formula & symmetry & functional & remark & result \\
\hline
rhombohedral trifluoride-type AlF3(01−12)/Sb(0001) interface & - & ML-r2SCAN+rVV10 & this method failed a lab check & separation work 0.2 J/m^2 \\
LaTiNbO6 & Pbcm, no. 57 & ML-DFT (r2SCAN) & - & rigidity modulus 67 GPa \\
Hg2SiS4 & I-42m, no. 121 & ML-DFT (r2SCAN) & - & isotopically pure average lattice thermal conductivity at room temperature (r2SCAN, BTE) 0.7 W m-1 K-1 \\
ZrMo2O8(001) [C2/c]/BaTiO3(11-20) [R3m] interface & - & ML-r2SCAN+rVV10 with HSE06 band edges & - & VBO (ZrMo2O8 relative to BaTiO3) -0.9 eV \\